Machine-learning estimates, not calculations

When Fm-3m ScB12(111) on R-3c Fe2O3(0001) is calculated with estimated r2SCAN+rVV10 (remark: this method failed a lab check: work of separation), the W_sep is 2.38 J m-2.
We ran estimated r2SCAN+rVV10 on W(110) on Al2O3(100) (β-gallia structure) (remark: this method failed a lab check: a work of adhesion's change between two substrates) and found that its W_sep is 0.78 J m-2.
We ran estimated r2SCAN+rVV10 on BaAg5(0001) (P6/mmm) on a TaO2(100) (P42/mnm) substrate and found that its W_sep is 1.07 J m-2.
When Ni(100) (Fm-3m) on a Fe3Al2Si4(010) (Cmcm) substrate is calculated with estimated r2SCAN+rVV10, the W_sep is 4.41 J m-2.
We ran estimated r2SCAN+rVV10 on Co2MnSi(111) (Fm-3m) on a Cu2MgSiSe4(010) (Pmn21) substrate (remark: this method failed a lab check: work of separation) and found that its W_sep is 1.88 J m-2.
When NiAl(110) (Pm-3m) on a CsPbBr3(100) (Pm-3m) substrate is calculated with estimated r2SCAN+rVV10 (remark: this method failed a lab check: work of separation), the W_sep is 0.52 J m-2.
When Rb2O(111) (Fm-3m) on an InSe(0001) (P-6m2) substrate is calculated with estimated r2SCAN+rVV10, the W_sep is 0.32 J m-2.
When V(111) (Im-3m) on a NiAl(111) (Pm-3m) substrate is calculated with estimated r2SCAN+rVV10, the W_sep is 6.16 J m-2.
We ran estimated r2SCAN+rVV10 on Rh(001) on NiGe(210) (MnP structure) (remark: this method has passed no lab check, and failed one on pairs that react) and found that its W_sep is 3.77 J m-2.
We ran estimated r2SCAN+rVV10 on Sb2Te3(0001) (R-3m) on a Li2CeN2(0001) (P-3m1) substrate and found that its W_sep is 0.47 J m-2.
When YZn(110) (Pm-3m) on a ZnAl2S4(110) (Fd-3m) substrate is calculated with estimated r2SCAN+rVV10 (remark: this method failed a lab check: work of separation), the W_sep is 1.72 J m-2.
When Ni2In3(10-10) (P-3m1) on a ZnO(10-10) (P63mc) substrate is calculated with estimated r2SCAN+rVV10 (remark: this method failed a lab check: work of separation), the W_sep is 1.56 J m-2.
When P42/mnm CoGa3(001) on P63/mmc Zr(0001) is calculated with estimated r2SCAN+rVV10, the W_sep is 3.6 J m-2.
We ran estimated r2SCAN+rVV10 on Im-3m Cs(111) on P6/mmm YCu5(0001) and found that its W_sep is 0.86 J m-2.
We ran estimated r2SCAN+rVV10 on Pnma PdSi(011) on F-43m BAs(111)B (remark: this method failed a lab check: work of separation) and found that its W_sep is 2.24 J m-2.
When YZn(110) (Pm-3m) on an YAlO3(110) (Pnma) substrate is calculated with estimated r2SCAN+rVV10 (remark: this method failed a lab check: work of separation), the W_sep is 1.87 J m-2.
When PaIr3(110) (Pm-3m) on a ScGe2(010) (Cmcm) substrate is calculated with estimated r2SCAN+rVV10, the W_sep is 4.74 J m-2.
When WTe2(001) (Pmn21) on a Ti5Al2C3(0001) (R-3m) substrate is calculated with estimated r2SCAN+rVV10, the W_sep is 2.1 J m-2.
We ran estimated r2SCAN+rVV10 on RbTmO2(0001) (R-3m) on a SrZrO3(010) (Pnma) substrate and found that its W_sep is 0.34 J m-2.
When Sc2Te3(001) (Fddd) on a Cu3NbSe4(110) (P-43m) substrate is calculated with estimated r2SCAN+rVV10, the W_sep is 0.78 J m-2.
We ran estimated r2SCAN+rVV10 on Rh(111) (Fm-3m) on a CaPtO3(001) (Cmcm) substrate (remark: this method failed a lab check: work of separation) and found that its W_sep is 1.67 J m-2.
We ran estimated r2SCAN+rVV10 on I4/mcm V5Si3(110) on Pm-3m RbHgF3(110) (remark: this method failed a lab check: work of separation) and found that its W_sep is 3.23 J m-2.
We ran estimated r2SCAN+rVV10 on Co2FeAl(100) (Fm-3m) on a NaCl(100) (Fm-3m) substrate (remark: this method failed a lab check: work of separation) and found that its W_sep is 0.53 J m-2.
When Mo3Ge(100) (Pm-3n) on a KCl(100) (Fm-3m) substrate is calculated with estimated r2SCAN+rVV10 (remark: this method failed a lab check: work of separation), the W_sep is 0.61 J m-2.